Machine-learning estimates, not calculations

bixbyite In2O3, nearest-neighbor pair of a Si_In substitution and lanthanum on the indium site by ML-HSE06 -> binding energy for La_In(+1) + Si_In(+1) → La_In–Si_In(+2) 0.48 eV
monoclinic ZrO2 (P21/c), Be on Zr's site next to Se on O's site by surrogate HSE06 (remark: shallow levels aren't counted) -> CBM-referenced depth of ε(+4/+2) 4.27 eV
polar orthorhombic HfO2, Sn on the Hf sublattice adjacent to Al at a site normally held by Hf by ML-HSE06 -> binding energy of the -3 complex 0.18 eV
wurtzite GaN, Fe_i interstitial beside C at a N site by ML-predicted HSE06 -> pair binding energy (C_N(0) + Fe_i(+2) → C_N–Fe_i(+2)) 1.81 eV
wurtzite AlN (P63mc), Te on N's site next to Zr on Al's site by ML-predicted HSE06 -> binding energy (attraction positive) for Te_N(+3) + Zr_Al(+1) → Te_N–Zr_Al(+4) -0.87 eV
wurtzite ZnO, Nb_Zn-Y_Zn complex by surrogate HSE06 (remark: shallow levels aren't counted) -> (+3/+2) level measured from the valence band maximum 1.53 eV
bulk 2H-MoS2, nearest-neighbor pair of potassium at a molybdenum site and chlorine in place of one sulfur atom by estimated HSE06 -> neutral-state association energy 2.01 eV
alpha-quartz SiO2 (P3221), nearest-neighbour pair of Ag on the Si sublattice and the As_Si substitutional defect by ML-predicted HSE06 (remark: shallow levels aren't counted) -> transition level above valence band (0/-1) 2.45 eV
SiC (F-43m), Ca(i)(+2), 3C by estimated r2SCAN -> rate-limiting migration barrier 2.27 eV
β-Ga2O3 (C2/m), nearest-neighbour configuration of one H atom in an interstitial position and an extra Li atom between lattice sites by surrogate HSE06 -> complex binding energy for total charge 0 0.03 eV
rutile TiO2, one Co atom in an interstitial position directly beside one Be atom in place of a host Ti atom by ML-predicted HSE06 (remark: shallow levels aren't counted) -> energy of the 0/-1 transition above the valence band top 2.59 eV
wurtzite BeO, interstitial F next to interstitial K by ML-predicted HSE06 -> binding energy for E_F pinned at the valence band's top -0.47 eV